Throughout this document, values are a machine-learned model's estimates of what the named functional would produce, not calculations or measurements. Some random noise has been added.

For the interstitial-to-cluster binding energy for interstitial Au attached to a vacant site bordered by three N in substitutional positions in Ge (Fd-3m) (remark: all defects neutral), the ML-estimated HSE06 value is 3.05 eV.
Property: defect binding energy (pair and separate parts all uncharged, positive means bound); system: the 1NN complex of an interstitial Cu atom with substitutional Pd on the Sc site in Sc2O3 (Ia-3); ML-estimated HSE06 value: about 2.3 eV.
For reference, the ML-estimated r2SCAN+rVV10 impurity-modified work of separation for an overlayer of Na(110) on TiSi2(001) (C54 structure) with 5.1e14 O atoms per square centimetre at the buried interface (remark: this method has passed no lab check, and failed one on pairs that react) is 1.4 J/m².
The segregation energy (negative when the best interface site is more stable than a site inside the semiconductor) that ML-estimated r2SCAN assigns to Si on a host lattice site at the buried interface of Nb5Si3-covered Ge(111) (remark: an idealized interface) is -0.2 eV.
For the neutral-pair binding energy for a single Bi atom replacing Se in the first coordination shell of Sb at a site normally held by Se in monolayer WSe2, the ML-estimated HSE06 value is about 0.3 eV.
The table lists the ML-estimated HSE06 neutral binding energy (referenced to the two isolated neutral defects, positive if pairing is favoured) for an extra Pt atom between lattice sites adjacent to Ca on the Si sublattice in silicon as 3.10 eV.
Q: What is the ML-estimated r2SCAN dopant segregation energy for a single F interstitial at the buried interface of NiGe-covered Si(001) (remark: an idealized interface)? A: -0.9 eV.
For a film of Ir(111) on tetragonal zirconia-type ZrO2(101) with 4.4e14 atoms/cm² of Cl at the interface (remark: this method failed a lab check: a work of adhesion's change between two substrates), ML-estimated r2SCAN+rVV10 gives the interfacial work of separation (both surfaces relaxed, impurity retained by the one that binds it more strongly) as about 0.38 J/m².
Within ML-estimated r2SCAN, the segregation energy (negative when the best interface site is more stable than a site inside the semiconductor) for an interstitial Zn atom at an interface site in the Li (bcc)/Si(001) stack (remark: an idealized interface) comes to -2.2 eV.
Note that the ML-estimated HSE06 pair stabilization energy (energy saved by combining two neutral defects into a neutral complex) for Zn substituting for Si and interstitial F on neighbouring sites in 3C-SiC is 1.61 eV.
Modelling bulk 2H-MoS2 with the Ba_Mo substitutional defect sitting right next to the V_S defect (remark: all defects neutral) with ML-estimated HSE06, one finds that the defect-defect binding energy is 3.7 eV.
In ML-estimated r2SCAN, the interface segregation energy associated with substitutional Ga on the Si site at the buried interface of Rh-covered Si(111) (remark: an idealized interface) is -1.0 eV.
According to ML-estimated r2SCAN, the interface segregation energy (lowest-energy interface site minus semiconductor bulk site) for a single Nb interstitial located at the Si(110)/Nb3Ga2 boundary (remark: an idealized interface) equals -3.0 eV.
